Within ML-r²SCAN, Ni$_6$AlGe$_6$ [P6/mmm, #191] is found to have an elastic constant (C33) of 323 GPa.

Within ML-r²SCAN shifted to the HSE06 gap + SOC, FrIBr$_2$ [R$\bar{3}$m, #166] is found to have an onset of direct absorption at 10 per μm of 3.73 eV.